Approximate values from a learned model:

ML-r2SCAN with HSE06 band edges run on ScB2 on AlGaN2(0001) (remark: this method failed a lab check) finished: Schottky barrier height for electrons = 2.08 eV
ML-r²SCAN run on cubic C26 La6 Zr21 (Fm-3m) finished: formation energy per atom = -0.69 eV/atom
ML-r²SCAN run on monoclinic Na2 O8 P2 Sr1 Zn1 (C2/c) finished: shear elastic modulus = 34.0 GPa
ML-r²SCAN run on tetragonal Mg1 Sb2 Zr5(100) surface (I4/mcm) finished: electron work function = 3.89 eV
ML-r2SCAN+rVV10 with HSE06 band edges run on titanium nickel tin (100) on silicon(100) finished: band offset VBM(TiNiSn) − VBM(Si) = -0.12 eV
an ML model of the study of adsorption in HSE06 (starting from r2SCAN's structures) run on orthorhombic Ga1 Ni1 Rh3(010) surface (Cmcm) finished: ΔE_H* (HSE06) = -0.58 eV
ML-r2SCAN+rVV10 run on melt-quenched amorphous silicon aluminum boron oxynitride (Si0.66Al0.23B0.11O0.126N1.136) (remark: a learned potential made the glass) finished: Young's modulus (Y) = 233 GPa
ML-r2SCAN with HSE06's shift run on amorphous Ge46Sb22Se32 (remark: a learned potential made the glass; this method failed a lab check) finished: predicted Eg (Tauc) = 0.43 eV
ML-HSE run on tetragonal B2 C2 Ca1 (I4/mcm), Li_Ca (remark: further charges may be stable) finished: (0/-) charge transition level above the VBM = 0.00 eV
ML-r²SCAN run on melt-quenched amorphous B0.56P0.23Fe0.21 (remark: a learned potential made the glass) finished: volumetric mass density = 4.89 g/cc
ML-HSE run on triclinic Cu3 Na1 S4 (P-1), Na_i (remark: further charges may be stable) finished: (0/-) charge transition level above the VBM = 1.09 eV
ML-r²SCAN run on Be3TlAg7Sn3Se13 (Pm), temperature: 300 finished: average lattice thermal conductivity κL at room temperature without isotope scattering (Boltzmann transport equation, r2SCAN) = 0.300 W/(m K)
ML-r²SCAN run on orthorhombic Al3 B1 O9 Si1 Sr1 (Pnma) finished: hole effective mass = 11.2 mₑ
ML-r2SCAN+rVV10 run on P-3m1 MgI2(0001) on I41/amd TiO2(101) (remark: this method failed a lab check) finished: separation work = 0.21 J/m2
ML-r²SCAN run on SrAu2Si (P6222) finished: plasma frequency ωp = 2.80 eV
ML-r2SCAN with HSE06 band edges run on VPt2/germanium(001) (remark: this method failed a lab check) finished: Schottky barrier height for electrons = 0.66 eV
ML-r2SCAN with HSE06 band edges run on cubic Al1 Ir1 Mg1 Ti1 (F-43m), H_i (remark: further charges may be stable) finished: (+/0) charge transition level above the VBM = 1.34 eV
ML-r2SCAN+rVV10 with HSE06 band edges run on P63/mmc MoS2(0001) on C2/m Gd3BiO3(100) (remark: 4f levels left out) finished: band offset VBM(MoS2) − VBM(Gd3BiO3) = -1.50 eV
ML-r2SCAN with HSE06 band edges run on tetragonal O4 Sc1 V1 (I41/a), vanadium antisite on the scandium site (remark: further charges may be stable) finished: (+/0) charge transition level above the VBM = 2.04 eV
ML-r2SCAN+rVV10 run on melt-quenched amorphous S0.72In0.19As0.09 (remark: a learned potential made the glass) finished: Young's modulus (Y) = 22.7 GPa
ML-r²SCAN run on orthorhombic Ba1 C7 (Cmmm) (remark: without LO-TO splitting) finished: top zone-centre optical mode = 1530 cm^-1
ML-HSE run on tetragonal Am1 Bi2 I1 O4 (P4/mmm) finished: high-frequency dielectric constant = 5.83
ML-r²SCAN run on melt-quenched amorphous Sc0.83Mg0.1Al0.07Ox (remark: a learned potential made the glass) finished: static dielectric constant ε0 = 18.5
ML-r2SCAN+rVV10 run on amorphous Si49B37P14 oxide (remark: a learned potential made the glass) finished: Young's modulus (Y) = 46.3 GPa
ML-r2SCAN+rVV10 run on K3AgTeSe (R-3c), neutral K vacancy, K-rich finished: formation enthalpy = 3.28 eV
ML-r²SCAN run on MnNi4Ir (Cmmm) finished: predicted E_gap = 0.00 eV
ML-r2SCAN+rVV10 run on Pa-3 PdAs2(100) on Pnnm FeAs2(101) (remark: this method failed a lab check) finished: separation work = 2.01 J/m2
ML-HSE run on monoclinic Ce2 K3 La1 Se6 (C2/m) finished: predicted E_gap = 3.13 eV
ML-r²SCAN run on hexagonal Pd7 Sr1(20-21) surface (P63/mmc) finished: electron work function = 4.17 eV
ML-r²SCAN run on rhombohedral Bi3 Fe5 O20 Zn8 (R3m) finished: formation energy per atom = -1.54 eV/atom
ML-r²SCAN run on a-SiO2/a-HfO2 interface with Na–Sc oxide interlayer (cation ratio 75:25) (remark: a learned potential made the glass; this method failed a lab check; the HfO2 is largely crystalline) finished: ΔVT = -1.308 V
ML-r²SCAN run on RbGe (P-43n) finished: formation energy per atom = -0.26 eV/atom